Calculated results with some random noise added

Compound & Space group & System & Method & Remark & Result \\
\hline
CaF2 & Fm-3m & Au migration by the interstitial mechanism, fluorite-type, charge +1 & approximate HSE06 & - & long-range migration barrier (in all three dimensions) 0.89 eV \\
C & - & interstitial In in the +1 charge state, diamond-cubic & approximate r2SCAN & In r2SCAN a form with the displaced host atom further from the guest, or the host further rearranged, lies up to 0.6 eV below the lowest compact form; At the highest saddle the closed shell isn't the lowest electronic state; If the spin changes on the way, to 2 unpaired electrons, the barrier in r2SCAN could be as low as 4.68 eV; If the spin changes on the way, to 2 unpaired electrons, the barrier in HSE06 could be as low as 4.81 eV & migration enthalpy (in all three dimensions) 5.08 eV \\
BN & P63/mmc & Pt_int with charge 0, hexagonal & approximate HSE06 & - & kinetic barrier to long-range diffusion (within the (0 0 1) plane) 0.05 eV \\
fcc Pt & - & Si_Pt + V_Pt complex & approximate r2SCAN & The final single points moved r2SCAN's barrier by -0.10 eV, so it depends on the k-points, or on which electronic state a run finds & migration barrier (in all three dimensions) 0.09 eV \\